Machine-learning estimates, not calculations

formula & functional & remark & separation work [J m⁻²] \\
\hline
Pd$_{3}$Te$_{2}$(010)/cadmium fluoride (110) junction & ML-r2SCAN+rVV10 & this method failed a lab check: work of separation & 0.8 \\
sodium bromide (100)/titanium trisulfide (001) junction & ML-r2SCAN+rVV10 & - & 0.2 \\